A fitted model's guesses for real and hypothetical materials:

Formula  Symmetry  Theory  Energy of formation including the spin-orbit interaction [eV per atom]
Sr₂CaUS₆  P2₁/c, no. 14  ML-DFT-r2SCAN  -2.07
Ba₂SrSeO₆  Fm-3m, no. 225  ML-DFT-r2SCAN  -2.34
Tl₅Mg₃Cl₁₂  P-62m, no. 189  ML-r2SCAN+rVV10  -1.57
Y₁₈Mg₃Te₁₀P₃Se₉  Cmcm, no. 63  ML-r2SCAN+rVV10  -1.81